The ML-estimated low-frequency dielectric constant of CRb2S3 has a value of 7.2.